Estimates for ideal, clean interfaces

[ML-r2SCAN+rVV10] monoclinic Nb₆C₅(111̄) on hexagonal ZnO(101̄0) (remark: this method failed a lab check: work of separation): work of separation W_sep = 2.9 J/m^2